All values below are estimates from a machine-learned model of what the named method would give, not calculations or measurements. Some random noise has been added.

In the case of Zn on a host lattice site at the interface of Si(001) with an overlayer of Gd (remark: an idealized interface), the minimum segregation energy (interface minus semiconductor interior, at the most favourable site) from estimated r2SCAN is -1.83 eV.
Applied to Al on a host lattice site at the interface of Ge(111) with an overlayer of Ag (fcc) (remark: an idealized interface), estimated r2SCAN gives the segregation energy per atom (most stable interface position minus a position inside the semiconductor) as -0.3 eV.
Here the interfacial dopant segregation energy for a single Mg atom replacing Si sitting between the ScGa2 film and the Si(001) surface (remark: an idealized interface) is given by estimated r2SCAN as -2.69 eV.
The segregation energy (dopant energy at the best interface site minus that inside the semiconductor) that estimated r2SCAN assigns to the N_Si substitutional defect at the interface between Lu and Si(001) (remark: an idealized interface) is about -3.32 eV.
Property: dopant segregation energy; system: S at a site normally held by Si where Pt2Ge meets Si(111) (remark: an idealized interface); estimated r2SCAN value: about -1.9 eV.
According to estimated r2SCAN, the segregation energy (energy change on moving the dopant from inside the semiconductor to its most stable interface site) for a single Cl interstitial located at the Si(001)/Sb boundary (remark: an idealized interface) equals about -4.19 eV.
Checked the estimated r2SCAN segregation energy per dopant atom for Ti at an interstitial site in the interfacial region of Pd3P/SiGe(001) (remark: an idealized interface) and got about -2.1 eV.
The estimated r2SCAN value of the interfacial segregation energy for the Ag3Sn/Si(001) interface with Sb on the Si sublattice (remark: an idealized interface) is -1.5 eV.
What does estimated r2SCAN give for the segregation energy per atom (most stable interface position minus a position inside the semiconductor) of a substitutional Si atom at the buried interface of Ni3Ge-covered Ge(110) (remark: an idealized interface)? -0.5 eV.
